Compound	Functional	Remark	Interface separation energy [J m-2]
CaTe(100) (Fm-3m) deposited on BaSnO3(110) (Pm-3m), coincidence cell 4	ML-r2SCAN+rVV10	this method failed a lab check	0.87
Pmmn Cu3Al(100) on Pm-3m KTaO3(100)	ML-r2SCAN+rVV10	this method failed a lab check	0.61
GaSe(0001) (P-6m2) deposited on MnPt(001) (P4/mmm)	ML-r2SCAN+rVV10	this method failed a lab check	0.99
BiOF(001) (P4/nmm) deposited on Cu(110) (Fm-3m), coincidence cell 3	ML-r2SCAN+rVV10	this method failed a lab check	0.84